Machine-learning estimates for materials that may not exist

compound; symmetry; functional; energy offset between the first and second valence bands [eV]
orthorhombic Tb(SeO3)F; Pnma, orthorhombic; ML-DFT-r2SCAN; 0.00